Estimates, from a fitted model

Each compound, then its ML-estimated lattice constant c [Angstrom]
Mn13Si2BiO24 (space group P31m, #157): 7.73
DyZn12 (space group I4/mmm, #139): 6.25
MgGa2Si0.5Ge0.5As4 (space group I-42m, #121): 11.69
Ge0.78Sb2Se4Sn0.22 (space group R-3m): 39.99
CeTe1.2O0.75 (space group P4/nmm, #129): 9.68
Na3SmMn3Sb3O15 (space group P63/m): 8.59
MnPPt0.54Pd4.46 (space group P4/mmm, #123): 7.33
RbH3C6Br2O (space group I41/a): 9.62
SrSnBr6 (space group R-3): 16.02
ordered Sr0.5Ca0.5Fe2O4 (space group P-31m, #162): 7.68
Nd2SeS2 (space group P-3m1, #164): 8.97
Ag2CaSi2 (space group I4/mmm): 10.59
Cd2IP (space group R-3m): 22.09
TbSnBi (space group P6/mmm): 6.32
LiNb0.95V0.05In0.027O3 (space group R3c, #161): 15.26
CuIr2Te3.92S0.08 (space group P-3m1, #164): 10.46